At the ML-r²SCAN level, Y3Mg2AgAu2In in Amm2 (remark: probably metallic, and in good metals electrons carry most of the heat) shows a minimum lattice thermal conductivity of 0.554 W/(m K). At the ML-r²SCAN level, ScHfGa in P63/mmc, #194 shows a states at Fermi level of 0.61 per eV per atom. According to ML-r²SCAN, HfTi3AlIn3Pd4 in P4/mmm, #123 has an elastic constant (C12) of 101 GPa. According to ML-r2SCAN+rVV10, SrRuO3(010) [Pnma] on Lu2Si2O7(110) [C2/m] has an interface dipole of 0.06 eV.